# A fitted model's guesses for possibly hypothetical materials (not simulated directly)

With ML-r2SCAN meta-GGA, we obtain for tetragonal Mo<sub>2</sub>PtSi<sub>2</sub> in P4/mbm a B<sub>0</sub> of 243 GPa.
Calculations on Ba7H12Br2 in P-6 with ML-r2SCAN meta-GGA yield a B<sub>0</sub> of 32.2 GPa.
With ML-r2SCAN meta-GGA, we obtain for orthorhombic Mg<sub>2</sub>Pt<sub>5</sub>Si in Cmmm a B<sub>0</sub> of 192 GPa.
Calculations on MgIn4P4Te in P3m1 with ML-r2SCAN+rVV10 yield a B<sub>0</sub> of 62 GPa.
Calculations on trigonal LiBiSe<sub>2</sub> in P-3m1 with ML-r2SCAN+rVV10 yield a B<sub>0</sub> of 39.9 GPa.
Calculations on orthorhombic BaMnGa<sub>4</sub> in Pmma with ML-r2SCAN meta-GGA yield a B<sub>0</sub> of 47.2 GPa.
Calculations on tetragonal ErNbSi in I4/mmm with ML-r2SCAN meta-GGA yield a B<sub>0</sub> of 109 GPa.
Calculations on orthorhombic KZnSiO<sub>2</sub>(BO<sub>3</sub>) in P2<sub>1</sub>2<sub>1</sub>2<sub>1</sub> with ML-r2SCAN meta-GGA yield a B<sub>0</sub> of 45.1 GPa.
Calculations on AgAl2O4 in I-42d with ML-r2SCAN meta-GGA yield a B<sub>0</sub> of 132 GPa.
Calculations on tetragonal VTc<sub>4</sub>BeSi<sub>2</sub> in I4/mcm with ML-r2SCAN meta-GGA yield a B<sub>0</sub> of 267 GPa.
With ML-r2SCAN meta-GGA, we obtain for rhombohedral BaPdAuZn in R3m a B<sub>0</sub> of 57 GPa.
With ML-r2SCAN+U, we obtain for Ba4MoO6 in R-3c a B<sub>0</sub> of 84 GPa.
Calculations on monoclinic Nb<sub>3</sub>Si<sub>2</sub>GeOs<sub>3</sub> in P2<sub>1</sub>/m with ML-r2SCAN meta-GGA yield a B<sub>0</sub> of 258 GPa.
Calculations on La2O2(CO3) in Cmcm with ML-r2SCAN meta-GGA yield a B<sub>0</sub> of 115 GPa.
Calculations on hexagonal Y<sub>3</sub>ZnAl<sub>3</sub>Si<sub>2</sub> in P-62m with ML-r2SCAN meta-GGA yield a B<sub>0</sub> of 88 GPa.
Calculations on orthorhombic zirconium nitride iodide (ZrNI) in Pmmn with ML-r2SCAN+rVV10 yield a B<sub>0</sub> of 40.5 GPa.
With ML-r2SCAN meta-GGA, we obtain for ThZn6B2 in P4/mmm a B<sub>0</sub> of 115 GPa.
Calculations on LaPt3Si in I4mm with ML-r2SCAN meta-GGA yield a B<sub>0</sub> of 162 GPa.
With ML-r2SCAN meta-GGA, we obtain for tetragonal Cu<sub>3</sub>MoPbO<sub>3</sub>F<sub>5</sub> in P-4 a B<sub>0</sub> of 68 GPa.
With ML-r2SCAN+U, we obtain for trigonal MnV<sub>2</sub>CoO<sub>7</sub> in P3<sub>1</sub> a B<sub>0</sub> of 120 GPa.
Calculations on trigonal Ca<sub>3</sub>Sr<sub>3</sub>Mn<sub>4</sub>Cr<sub>2</sub>O<sub>18</sub> in P321 with ML-r2SCAN meta-GGA yield a B<sub>0</sub> of 138 GPa.
With ML-r2SCAN+U+rVV10, we obtain for Mn7Pt2I14 in P-3 a B<sub>0</sub> of 20.5 GPa.
With ML-r2SCAN meta-GGA, we obtain for Sc8SnSe4S3 in Imm2 a B<sub>0</sub> of 87 GPa.
Calculations on cubic TiAl<sub>22</sub> in Fd-3m with ML-r2SCAN meta-GGA yield a B<sub>0</sub> of 91 GPa.